A fitted model's guesses for real and hypothetical materials

When Sc₃AlC in C2/m is calculated with ML-r2SCAN meta-GGA, the cohesive energy per atom is 5.22 eV atom⁻¹.
When Ti₄CuSnBi in R-3 is calculated with ML-r2SCAN meta-GGA, the cohesive energy per atom is 4.24 eV atom⁻¹.
When Zr4IrSe in Cmmm is calculated with ML-r2SCAN meta-GGA, the cohesive energy per atom is 6.21 eV atom⁻¹.
We ran ML-r2SCAN meta-GGA on LaY₃N₄ in Pmn2₁ and found that its cohesive energy per atom is 6.14 eV atom⁻¹.
When Ca₃ZrNiTe₅Se in P2₁/m is calculated with ML-r2SCAN+rVV10, the cohesive energy per atom is 4.32 eV atom⁻¹.
We ran ML-r2SCAN meta-GGA on Ta₆Cd₂Ga₃Au₁₂Se₃ in C2/m and found that its cohesive energy per atom is 4.40 eV atom⁻¹.
When In₁₆NAs₁₅ in I-43m is calculated with ML-r2SCAN+rVV10, the cohesive energy per atom is 3.17 eV atom⁻¹.
When Y3Zr18Ga7Rh2 in Fmm2 is calculated with ML-r2SCAN meta-GGA, the cohesive energy per atom is 5.31 eV atom⁻¹.